Approximate values from a learned model for known or invented materials:

Within ML-r2SCAN, against HSE06's band edges, a Be-on-Al substitution (Be_Al) in AlZnON (P42/m) is found to have a defect's deepest level, from the nearer band edge of 1.4 eV.

Within ML-r2SCAN, against HSE06's band edges, a Ru-on-Al substitution (Ru_Al) in AlGa3N4 (Pm) is found to have a defect's deepest level, from the nearer band edge of 1.6 eV.

Ag on Sr's site in SrCa4S5 (C2/m) was studied in ML-r2SCAN+rVV10, against HSE06's band edges, where its defect's deepest level, from the nearer band edge equals 1.1 eV.

A P-on-S substitution (P_S) in CdCaYCsSe2S2 (R3m) was studied in ML-r2SCAN, against HSE06's band edges, where its defect's deepest level, from the nearer band edge equals 0.8 eV.

Interstitial H in La2SiO5 (C2/c) was studied in ML-r2SCAN, against HSE06's band edges, where its defect's deepest level, from the nearer band edge equals 2.0 eV.

A Ru-on-Nb substitution (Ru_Nb) in Nb7TaLi8O24 (R3) was studied in ML-r2SCAN, against HSE06's band edges, where its defect's deepest level, from the nearer band edge equals 2.0 eV.

Within ML-r2SCAN, against HSE06's band edges, interstitial Ag in Ge3Si (P-4m2) is found to have a defect's deepest level, from the nearer band edge of 0.17 eV.

Within ML-r2SCAN+rVV10, against HSE06's band edges, interstitial Cl (Cl_i) in Na2Se5 (Cc) is found to have a defect's deepest level, from the nearer band edge of 0.6 eV.

Within ML-r2SCAN, against HSE06's band edges, a P-on-Ti substitution (P_Ti) in Ti4Hg3BaO12 (I4mm) is found to have a defect's deepest level, from the nearer band edge of 0.29 eV.

Within ML-r2SCAN+rVV10, against HSE06's band edges, Ge on As's site in InGaAs2 (Cm) is found to have a defect's deepest level, from the nearer band edge of 0.13 eV.

Within ML-r2SCAN, against HSE06's band edges, interstitial In in Mg4Ta2O9 (P-3c1) is found to have a defect's deepest level, from the nearer band edge of 2.0 eV.

Sb on Te's site in Mg2TeSe (R3m) was studied in ML-r2SCAN+rVV10, against HSE06's band edges, where its defect's deepest level, from the nearer band edge equals 1.2 eV.

Within ML-r2SCAN, against HSE06's band edges, interstitial H (H_i) in orthorhombic perovskite TiBaO3 is found to have a defect's deepest level, from the nearer band edge of 0.33 eV.

Interstitial H (H_i) in HgAg2SiSe3S (Cm) was studied in ML-r2SCAN+rVV10, against HSE06's band edges, where its defect's deepest level, from the nearer band edge equals 0.20 eV.

A Bi-on-Ga substitution (Bi_Ga) in Ga3InP4 (P-43m) was studied in ML-r2SCAN, against HSE06's band edges, where its defect's deepest level, from the nearer band edge equals 0.8 eV.

Within ML-r2SCAN, against HSE06's band edges, an Ag-on-In substitution (Ag_In) in ZrIn2ZnN4 (I-42m) is found to have a defect's deepest level, from the nearer band edge of 0.9 eV.

A Ga-on-Bi substitution (Ga_Bi) in TbBiO3 (R3c) was studied in ML-r2SCAN, against HSE06's band edges (remark: 4f levels left out), where its defect's deepest level, from the nearer band edge equals 1.3 eV.

Interstitial Ag (Ag_i) in Bi2O6S (C2/c) was studied in ML-r2SCAN, against HSE06's band edges, where its defect's deepest level, from the nearer band edge equals 1.2 eV.

Interstitial H (H_i) in Bi2GeS4 (R-3m) was studied in ML-r2SCAN+rVV10, against HSE06's band edges, where its defect's deepest level, from the nearer band edge equals 0.16 eV.

Ge on As's site in As4S4 (P21/c) was studied in ML-r2SCAN+rVV10, against HSE06's band edges, where its defect's deepest level, from the nearer band edge equals 1.0 eV.

Within ML-r2SCAN+rVV10, against HSE06's band edges, interstitial F (F_i) in Ag2GeSe2S (Cmc21) is found to have a defect's deepest level, from the nearer band edge of 0.28 eV.

Within ML-r2SCAN+rVV10, against HSE06's band edges, a Si-on-Se substitution (Si_Se) in ZnMg4Se5 (R3m) is found to have a defect's deepest level, from the nearer band edge of 1.3 eV.

Within ML-r2SCAN, against HSE06's band edges, interstitial Al (Al_i) in SnBeCu2Se4 (I-4) is found to have a defect's deepest level, from the nearer band edge of 0.39 eV.

Within ML-r2SCAN, against HSE06's band edges, a Zn-on-Ga substitution (Zn_Ga) in Ga2Se3 (Cc) is found to have a defect's deepest level, from the nearer band edge of 0.45 eV.